Y3TaIr4 [P4/mmm]
functional: ML-r2SCAN
compression modulus: 159 GPa